Surrogate-model predictions

4H-silicon carbide [P63mc, #186], vacant Si site next to Lu substituting for C / estimated DFT-HSE06 / complex binding energy ((Lu_C–Va_Si)[+] from Lu_C[+] + Va_Si[0], positive = bound) 5.71 eV
rutile germania, Mn at an interstitial site next to Sc substituting for Ge / ML-predicted DFT-HSE06 (remark: shallow levels aren't counted) / (+/0) CTL above the VBM 2.87 eV
wurtzite zinc oxide, vanadium at an interstitial site next to Sc substituting for Zn / ML-DFT-HSE06 / complex binding energy (EF at midgap, positive = bound) -0.95 eV
cuprite (copper(I) oxide), Ta substituting for Cu next to Sc substituting for Cu / ML-DFT-HSE06 (remark: shallow levels aren't counted) / (3+/2+) CTL below the CBM 1.68 eV